About these data: all values are estimated by a machine-learned model of the named method and are neither calculated nor measured. Some random noise has been added.

The ML-estimated r2SCAN prediction for the relaxed work of separation (impurity left on the energetically preferred surface) of In(101) on LiNbO3(11-20) (lithium niobate structure) with a sheet density of 2.4e14 F atoms per cm² where the two meet (remark: not checked against measurements) is 0.67 J/m².
For an overlayer of Ir(111) on delafossite-type PtCoO2(01-12) with Ti at a coverage of 0.58 ML at the buried interface (remark: this method has passed no lab check, and failed one on pairs that react), the separation energy per unit area (after relaxation, impurity kept on the side that minimizes the energy) at the ML-estimated r2SCAN+rVV10 level of theory is about 4.40 J/m2.
For the Cr(110)/TiN(110) (rock salt structure) interface with 7.9 atoms/nm² of Cl (remark: this method has passed no lab check, and failed one on pairs that react), we find the ML-estimated r2SCAN+rVV10 work of adhesion (energy per area to part the interface into relaxed surfaces, leaving the impurity where the energy is lower) to be 0.9 J/m².
At the ML-estimated r2SCAN level, the work of separation for Fe(110) on Ni2B(101) (CuAl2 structure) with F at an areal density of 4.7 nm^-2 between them (remark: not checked against measurements) is about 2.5 J/m².
Using ML-estimated r2SCAN+rVV10, we find that the work of separation for In(101)/β-YF3-type YF3(010) with 7.2e14 atoms/cm² of S between film and substrate (remark: this method failed a lab check: a work of adhesion's change between two substrates) is about 0.4 J/m².
This section concerns Ga(010) deposited over 7.0e14 Cl atoms per square centimetre on TiO2(110) (rutile structure) (remark: not checked against measurements), whose work of separation in ML-estimated r2SCAN is 0.5 J/m2.
ML-estimated r2SCAN+rVV10 puts the relaxed work of separation (cost per unit area of detaching the film, with the impurity on the more favourable face) for Ir(111)/BaO-ended BaSnO3(001) (cubic perovskite structure) with 11.8 F atoms per square nanometre between film and substrate (remark: this method failed a lab check: a work of adhesion's change between two substrates) at 1.3 J/m2.
Evaluating the relaxed work of separation for the CuAu(101)-on-rock salt-type TaC(001) interface carrying P impurities at 3.8e14 cm⁻² (remark: not checked against measurements) with ML-estimated r2SCAN gives 1.2 J/m2.
Result for the Ir(111)/Ru-ended caesium chloride-type RuSi(111) interface after the addition of 4.6 atoms/nm² of O (remark: this method has passed no lab check, and failed one on pairs that react), ML-estimated r2SCAN+rVV10 level, relaxed work of separation (cost per unit area of detaching the film, with the impurity on the more favourable face): 2.7 J/m2.
Method: ML-estimated r2SCAN+rVV10; property: work of separation (relaxed, with the impurity staying on whichever surface gives the lower energy); structure: aluminium diboride-type ScB2(10-11) covered first with O at 6.0 atoms per nm² and then with In(101) (remark: this method has passed no lab check, and failed one on pairs that react); value: about 1.07 J/m².
The ML-estimated r2SCAN relaxed separation energy per unit area for the Zr(0001)/Hf-ended HfB2(0001) (aluminium diboride structure) interface with Zr impurities at 6.7e14 cm⁻² (remark: not checked against measurements) is 3.88 J/m2.
Applied to the Pt(001)/Pd-ended delafossite-type PdCoO2(0001) boundary decorated with 13.4 B atoms per square nanometre (remark: not checked against measurements), ML-estimated r2SCAN gives the impurity-modified work of separation as 3.8 J/m2.
Result for the interface between In(101) and VSi-ended V3Si(001) (A15 structure) containing F at a coverage of 0.83 ML (remark: this method has passed no lab check, and failed one on pairs that react), ML-estimated r2SCAN+rVV10 level, interfacial work of separation: 1.05 J/m2.
The interfacial work of separation (both surfaces relaxed, impurity retained by the one that binds it more strongly) that ML-estimated r2SCAN+rVV10 assigns to W(110) on ZrC(001) (rock salt structure) with S at 0.92 monolayer coverage between them (remark: this method has passed no lab check, and failed one on pairs that react) is about 1.5 J/m².
The table lists the ML-estimated r2SCAN relaxed separation work (lower of the values for leaving the impurity on the film or on the substrate) for YB6(111) (calcium hexaboride structure) coated with Al(111), with an amount of S equivalent to 0.46 ML at the boundary (remark: not checked against measurements) as about 0.4 J/m2.
Next is Cu(111) on MoSi-ended Mo3Si(001) (A15 structure) with 0.41 ML of P where the two meet (remark: this method has passed no lab check, and failed one on pairs that react), where ML-estimated r2SCAN+rVV10 puts the work of adhesion (energy per area to part the interface into relaxed surfaces, leaving the impurity where the energy is lower) at 2.3 J/m².
Evaluating the relaxed interfacial work of separation for Ir(001) bonded to rhenium trioxide-type ReO3(110) with a sheet density of 1.2e15 F atoms per cm² in between (remark: this method has passed no lab check, and failed one on pairs that react) with ML-estimated r2SCAN+rVV10 gives about 1.13 J/m².
